Tl2SeCl6 — ML-estimated energy gap: 2.28 eV

cadmium lead iodide (Cd0.98Pb0.02I2) has an ML-estimated fundamental band gap of 3.44 electronvolts at room temperature.

Hint: Rb2ZrO4Br2 has an ML-estimated fundamental gap of 3.8 eV.

At ambient conditions the ML-estimated energy gap of Zr0.8I0.2Br2.87 is 3.0 eV.

The ML-estimated bandgap shown by manganese aluminum nitride (Mn2.73Al0.18N2) is 2.03 eV.